Rough figures, taken from calculations and perturbed at random

4H-SiC [P63mc], (Ga_Si + Sc_Si) complex by approximate HSE06 => transition level below conduction band (-1/-2) 2.17 eV